Neither calculated nor measured, every value below is a machine-learned model's estimate of what the named method would find. Some random noise has been added.

The surrogate HSE06 result for the interstitial binding energy (relative to the existing neutral cluster and a distant neutral interstitial, positive if bound) of germanium containing an interstitial Hf atom attached to the Se4V complex is 2.1 eV.
When Ni2B(101) (CuAl2 structure) coated with Sn(100), with 3/4 ML of N at the boundary (remark: not checked against measurements) is treated with surrogate r2SCAN, the film-substrate work of separation (including relaxation, with the impurity remaining on the surface where it is more stable) is about 0.7 J/m2.
Surrogate r2SCAN+rVV10 | the Pd(111)/rutile-type IrO2(110) stack with 12.5 F atoms per square nanometre between the layers (remark: this method has passed no lab check, and failed one on pairs that react) | relaxed work of separation | 2.17 J/m2
In the case of O substituting for C paired with substitutional Mn on the Si site at nearest-neighbour distance in 4H-SiC, the defect binding energy (pair and separate parts all uncharged, positive means bound) from surrogate HSE06 is 2.5 eV.
Within surrogate HSE06, the interstitial trapping energy for a vacancy whose nearest neighbours include two Mg in Si (Fd-3m) after capturing the Pt interstitial (remark: all defects neutral) comes to 3.02 eV.
